formula & space group & functional & remark & result \\
\hline
orthorhombic Cs₂NaScSb₂ & Ibam, #72 & ML-r2SCAN and r2SCAN+rVV10 & - & static dielectric constant κ 11 \\
Im$\bar{3}$m Na(110)/Pm$\bar{3}$m LaMg(110) interface & - & ML-r2SCAN+rVV10 & this method failed a lab check & work of separation W$_{sep}$ 0.8 J/m2 \\
amorphous Hf75Y25 oxynitride with 40% N & - & ML-r2SCAN+rVV10 & a learned potential made the glass & ΔE$_{form}$ -2.9 eV atom⁻¹ \\
ZnNiPt$_{3}$O$_{8}$ (zinc nickel platinum oxide) & Pc & ML-r2SCAN+U and HSE06 & - & high-frequency relative permittivity 6.3 \\